# Learned estimates of DFT results for materials that may not exist (not simulated directly)

| compound | space group | method | result |
|---|---|---|---|
| Ag<sub>2</sub>GeS<sub>3</sub> | #19 | ML-r2SCAN | isotopically pure average lattice thermal conductivity at 300 K (r2SCAN, BTE) 0.5 W m-1 K-1 |
| Li<sub>2</sub>MgZnAs<sub>2</sub> | #115 | ML-DD-RSH-CAM with spin-orbit coupling | predicted bandgap 1.8 eV |